This document contains no calculations or measurements, only machine-learned estimates of what each named method would give. Some random noise has been added.

We consider Ru(0001) on SrF2(110) (fluorite structure) with P at an areal density of 2.1 nm^-2 trapped beneath the film (remark: not checked against measurements), for which the ML-estimated r2SCAN interfacial work of separation is 0.0 J/m2.
Result for the Zn(0001)/rhombohedral trifluoride-type AlF3(01-12) junction incorporating 4.2 atoms of C per square nanometre (remark: not checked against measurements), ML-estimated r2SCAN level, relaxed adhesion energy (work per area to split the interface, minimized over which surface keeps the impurity): about 0.3 J/m².
For TiN(001) on ζ-Fe2N-type V2C(110) with an amount of H equivalent to 0.62 ML trapped beneath the film (remark: not checked against measurements), the work of adhesion (energy per area to part the interface into relaxed surfaces, leaving the impurity where the energy is lower) expected from ML-estimated r2SCAN is about 0.8 J/m2.
Method: ML-estimated r2SCAN; property: relaxed separation work; structure: Pt(111)/corundum-type Al2O3(0001) with 12.8 atoms of Cl per square nanometre between film and substrate (remark: not checked against measurements); value: 0.4 J/m2.
The ML-estimated r2SCAN+rVV10 data give the relaxed work of separation (impurity left on the energetically preferred surface) for the Ba(110)-on-Zr-ended ZrB2(0001) (aluminium diboride structure) interface carrying 4.8 atoms of B per square nanometre (remark: this method has passed no lab check, and failed one on pairs that react) as about 2.27 J/m2.
When W(110) on cubic perovskite-type SrMoO3(110) with B at 2/3 monolayer coverage where the two meet (remark: this method has passed no lab check, and failed one on pairs that react) is treated with ML-estimated r2SCAN+rVV10, the relaxed separation work (lower of the values for leaving the impurity on the film or on the substrate) is about 2.69 J/m2.
The ML-estimated r2SCAN+rVV10 value of the interfacial work of separation (both surfaces relaxed, impurity retained by the one that binds it more strongly) for TiAl(101) deposited over 8.2 atoms/nm² of Mn on HfO2(110) (polar orthorhombic hafnia structure) (remark: this method failed a lab check: a work of adhesion's change between two substrates) is about 2.2 J/m2.
Question: For the Au(001)/CrB-type VB(111) interface after the addition of an amount of P equivalent to 1/3 ML (remark: not checked against measurements), what is the work of separation (relaxed, with the impurity staying on whichever surface gives the lower energy) in ML-estimated r2SCAN? Answer: 1.36 J/m2.
For an interface holding an amount of O equivalent to 0.60 ML between Ni(111) and TaN-ended TaN(11-21) (ε-TaN structure) (remark: not checked against measurements), ML-estimated r2SCAN gives the work of adhesion (energy per area to part the interface into relaxed surfaces, leaving the impurity where the energy is lower) as 0.94 J/m2.
The ML-estimated r2SCAN result for the relaxed work of separation (impurity left on the energetically preferred surface) of the Pd(001)/ZnO(10-10) (wurtzite structure) stack with 0.45 ML of O between the layers (remark: not checked against measurements) is 0.8 J/m2.
ML-estimated r2SCAN+rVV10 predicts the work of separation for the interface between Ru(0001) and HfO2(001) (baddeleyite structure) containing a sheet density of 1.0e15 S atoms per cm² (remark: this method failed a lab check: a work of adhesion's change between two substrates) to be 0.4 J/m2.
Note on the Nb(110)/Ti-ended 211 MAX-type Ti2AlN(0001) interface with 1/2 ML of B (remark: not checked against measurements): relaxed adhesion energy (work per area to split the interface, minimized over which surface keeps the impurity) with ML-estimated r2SCAN is 5.48 J/m².
At the ML-estimated r2SCAN+rVV10 level, the relaxed interfacial work of separation for Bi(0001) in contact with MoN-ended MoN(11-20) (δ-MoN structure) across an interface containing an amount of C equivalent to 1.14 ML (remark: this method has passed no lab check, and failed one on pairs that react) is 0.8 J/m2.
Next is baryte-type BaSO4(100) covered first with 1/2 ML of Cl and then with Au(111) (remark: this method failed a lab check: a work of adhesion's change between two substrates), where ML-estimated r2SCAN+rVV10 puts the impurity-modified work of separation at 0.2 J/m2.
Density functional theory with ML-estimated r2SCAN puts the work of separation (relaxed, with the impurity staying on whichever surface gives the lower energy) for Pt(111) on In2O3(11-20) (corundum structure) with Ti at 0.79 monolayer coverage where the two meet (remark: not checked against measurements) at 3.9 J/m2.
